compound  space group  method  result
Sc2NiAg  Fm-3m  ML-DFT-r2SCAN  intraband plasma frequency 5.62 eV
Cu8Au3  C2/m  ML-DFT-r2SCAN  intraband plasma frequency 7.63 eV
Mn9Fe3Ru4O4  P-43m  ML-DFT-r2SCAN  intraband plasma frequency 1.68 eV
Nb6AuGa  Pm-3  ML-DFT-r2SCAN  intraband plasma frequency 3.49 eV
BaCo6Ga12  R-3m  ML-DFT-r2SCAN  intraband plasma frequency 2.21 eV
CoOs2B2  P4/mbm  ML-DFT-r2SCAN  intraband plasma frequency 3.81 eV
Fe3Zn  Cmmm  an ML model of the bands' velocities (r²SCAN, with PBEsol's spin-orbit correction)  unscreened plasma frequency ωp from the r²SCAN functional 5.61 eV
SnTe3  Im-3m  ML-r²SCAN+rVV10  intraband plasma frequency 8.03 eV
Ba5Hf  Cmmm  ML-DFT-r2SCAN  intraband plasma frequency 1.68 eV
Ti2MoNi  P42/mmc  ML-DFT-r2SCAN  intraband plasma frequency 3.12 eV
Tb2Pr2Si12Pd  Im-3m  ML-DFT-r2SCAN  intraband plasma frequency 3.34 eV
Mn12V10Ge2Pd5Au  P-6m2  ML-r²SCAN, from the Fermi surface  directionally averaged Drude plasma energy 2.34 eV
IrCoPd6  P4/mmm  ML-DFT-r2SCAN  intraband plasma frequency 4.62 eV
Ba2SrCu  Cmmm  ML-r²SCAN+rVV10  intraband plasma frequency 2.51 eV
TiIrZn2  Fm-3m  ML-DFT-r2SCAN  intraband plasma frequency 4.10 eV
LaYNi4In2  Pmm2  ML-r²SCAN, from the Fermi surface  directionally averaged Drude plasma energy 3.64 eV